# Learned estimates of DFT results (not simulated directly)

With ML-r²SCAN with hybrid band edges, we obtain for amorphous Si0.5Ta0.5O1.93N0.21 on SiGe3 (remark: a learned potential made the glass; this method failed a lab check) a conduction band offset (insulator relative to the semiconductor) of 1.60 eV.